Learned estimates of DFT results for possibly hypothetical materials

With ML-r2SCAN, we obtain for Na2KMg3H9 (C2/c) a shear modulus G of 24.2 GPa.

With ML-r2SCAN, we obtain for Ta5Mo3 (P4/mmm) a shear modulus G of 67 GPa.

With ML-r2SCAN, we obtain for AlGa7N8 (Cm) a shear modulus G of 115 GPa.

With ML-r2SCAN, we obtain for KPt2Pr2AsSe2 (P4mm) a shear modulus G of 28.5 GPa.

With ML-r2SCAN+rVV10, we obtain for Li2CdCl4 (Fd-3m) a shear modulus G of 12.0 GPa.

Calculations on Ac6Gd9Cu2Pd3O30 (Ia-3) with ML-r2SCAN+U yield a shear modulus G of 56 GPa.

Calculations on Y6AsN2S2 (C2/m) with ML-r2SCAN yield a shear modulus G of 64 GPa.

With ML-r2SCAN, we obtain for Tl3HgPd4O14 (R-3m) a shear modulus G of 75 GPa.